ML estimates for known or invented materials (not first-principles results).

Compound & Theory & Ideal work of separation (unrelaxed) [J/m^2] \\
\hline
monolayer GaTe on Ta(111) & ML-r2SCAN+rVV10 & 4.33 \\
monolayer PtTe2 on a Mg(10-10) electrode & ML-r2SCAN+rVV10 & 0.76 \\
monolayer PbI2 on a Ru(0001) electrode & ML-r2SCAN+rVV10 & 0.71 \\
monolayer MoTe2 on NbSe2 & ML-r2SCAN+rVV10 & 0.35 \\
monolayer MoS2 on a Re(0001) electrode & ML-r2SCAN+rVV10 & 1.61 \\
monolayer GeS on a Re(0001) electrode & ML-r2SCAN+rVV10 & 2.74 \\
monolayer GaTe on RhTe2 & ML-r2SCAN+rVV10 & 0.28 \\
monolayer arsenene on a Cd(10-10) electrode & ML-r2SCAN+rVV10 & 0.39 \\
monolayer ZrNCl on a Ti(11-20) electrode & ML-r2SCAN+rVV10 & 1.60 \\
monolayer PdS2 on a Re(0001) electrode & ML-r2SCAN+rVV10 & 3.47 \\
monolayer PtS2 on an Al(100) electrode & ML-r2SCAN+rVV10 & 0.82 \\
monolayer HfSe2 on a Mo(111) electrode & ML-r2SCAN+rVV10 & 1.67 \\